Output of a DFT surrogate (not simulated directly).

ML-r²SCAN run on Cs5Tc3C3Br4Cl22 (P-3, no. 147) finished: electronic permittivity by r2SCAN = 3.28
ML-r²SCAN run on Li3Ac4Bi3P6Se (Pnma) finished: bulk modulus = 53 GPa
ML-r2SCAN with HSE06 band edges run on LiAc2NbO6 (P21/c, no. 14), missing Nb atom (VNb) (remark: further charges may be stable) finished: transition level above valence band (+1/0) = 1.26 eV
ML-r²SCAN run on Na2AcAlS4 (I-42m, no. 121) finished: shear modulus = 20.7 GPa
ML-r²SCAN run on CrNi14Pt (P4/mmm, no. 123) finished: estimated band gap = 0.00 eV
ML-r2SCAN+rVV10 with HSE06 band edges run on SrMg2MnSe4 (Cmcm), Mg vacancy, in the growth that favours it most (remark: further charges may be stable) finished: formation energy with Fermi level in mid gap = 0.19 eV
ML-r2SCAN+rVV10 run on amorphous 63ZrO2-25.3Al2O3-11.6Sc2O3 (mol%) (remark: a learned potential made the glass) finished: Young's modulus = 143 GPa
ML-r²SCAN run on Ag2ZnAl2 (R-3m, no. 166) finished: plasma frequency = 7.12 eV